# Machine-learning estimates for known or invented materials

Calculations on the (312) face of tetragonal AlSe (aluminium monoselenide) [No. 140] with ML-RPBE yield an ionization potential (IP) of 5.2 eV.

Calculations on rhombohedral Mn4CuNi3O12 [No. 148] (T = 300 K) with ML-r²SCAN+U yield a monoisotopic lattice thermal conductivity of 14 W/m-K.

With ML-DFT (r2SCAN), we obtain for a-Al0.7Ta0.24Ca0.06O1.71 (remark: a learned potential made the glass) an εs of 11.

Calculations on a (0001)-oriented trigonal Pr3Al4Si6 surface [No. 164] with ML-DFT (r2SCAN) yield a surface energy γ of 0.9 J m-2.

With ML-HSE06 with spin–orbit coupling, we obtain for the InAlAs (In content 6.25%)/In0.5Al0.25Ga0.25As0.25P0.75 interface, (001) orientation, at the in-plane lattice constant of AlP0.625Sb0.375 (remark: this method failed a lab check) a conduction band discontinuity ΔEc (positive if higher in In0.5Al0.25Ga0.25As0.25P0.75) of 0.0 eV.

Calculations on Ta alloyed with Zr (T = 500 K) with ML-DFT (r2SCAN) yield a ΔG_seg at grain boundaries of -0.5 eV.

With ML-DFT (r2SCAN), we obtain for orthorhombic Mg3Ta2O8 [No. 64] an average linear thermal expansivity at T = 300 K of 7 ppm/K.

Calculations on the La0.5Bi0.5AlO3/PbTi0.5Ge0.5O3 interface, (001) orientation, at the in-plane lattice constant of SrTiO3 with an ML model of a dielectric-dependent hybrid with spin–orbit coupling (remark: this method failed a lab check) yield a valence band discontinuity ΔEv (positive if higher in La0.5Bi0.5AlO3) of -0.8 eV.

With ML-hybrid DFT (HSE06), we obtain for hexagonal CdFe4V2O12 [No. 194] an estimated energy gap of 3.1 eV.

Calculations on orthorhombic MgZr4Sc4Al16Zn2 [No. 38] with ML-DFT (r2SCAN) yield a bulk modulus K of 98 GPa.

With ML-DFT (r2SCAN), we obtain for CrB on Si(001) a specific interface energy γi of 1.9 J m-2.

With ML-RPBE, we obtain for a (112)-oriented tetragonal Y3ZnGa7Pt3 surface [No. 139] a DFT-RPBE adsorption energy E_ads of O of -1.2 eV.

With ML-hybrid DFT (HSE06), we obtain for orthorhombic TlFeBr3·2H2O [No. 54] an optical permittivity ε_opt of 3.5.

With ML-DFT (r2SCAN), we obtain for amorphous Si58Sr33Al9 oxynitride with 33% N (remark: a learned potential made the glass) a ΔE_form of -2.4 eV per atom.

With ML-DFT (r2SCAN), we obtain for triclinic Zr6NS8O33F9 [No. 1] an E_f of -2.3 eV per atom.

Calculations on monoclinic MgGa3Cu5NiMo3 [No. 5] with ML-DFT (r2SCAN) yield an E_f of -0.1 eV per atom.